Q: What does ML-DFT-r2SCAN give for a Rh3Cr/a-HfO2 gate stack, with 4.5 interfacial O atoms per nm² (remark: a learned potential made the glass)?
A: The unrelaxed work of separation is 2.36 J/m².

Q: What does ML-DFT-r2SCAN give for LaZnAsO in P4/nmm (remark: without LO-TO splitting)?
A: The top optical phonon is 433 cm-1.

Task: estimate the ML-DFT-r2SCAN result for Zr7PbO16 in P1, triclinic.
Answer: static permittivity 24.2

Q: What does ML-DFT-HSE06 give for the Ba3P2 (01-11) surface in P-3m1, trigonal (from the bulk band edges)?
A: The ionization energy is 2.80 eV.

Task: estimate the ML-DFT-r2SCAN result for W2B in contact with Si (001), with segregated In.
Answer: interface energy 1.70 J/m²

Q: What does ML-DFT-r2SCAN give for the (10-14) surface of KAcS2 in R-3m?
A: The surface energy is 0.40 J/m2.

Task: estimate the ML-DFT-r2SCAN result for a neutral Mn vacancy in Th3MnPt5 in Fdd2 (Mn-rich).
Answer: defect formation energy 0.88 eV

Q: What does ML-r2SCAN with HSE06 band edges give for TaIr in contact with Ga2AsSb (110) (remark: this method failed a lab check)?
A: The electron barrier is 0.07 eV.